Estimates for ideal, clean interfaces

Within ML-predicted r²SCAN+rVV10, ScB$_2$ (10$\bar{1}$1) on top of CdAs$_2$O$_6$ (10$\bar{1}$0) (remark: this method failed a lab check: work of separation) is found to have a separation work of 4.21 J/m2. TaO$_2$ (101) on top of LaGa$_2$ (10$\bar{1}$2) was studied in ML-predicted r²SCAN+rVV10, where its separation work equals 1.48 J/m2. Within ML-predicted r²SCAN+rVV10, Immm Rb2PtS2(001) on P-3m1 Ge2Sb2Te5(0001) is found to have a separation work of 0.34 J/m2. Within ML-predicted r²SCAN+rVV10, LuIr$_2$ (111) on top of RuAl$_2$ (001) (remark: this method failed a lab check: work of separation) is found to have a separation work of 4.25 J/m2.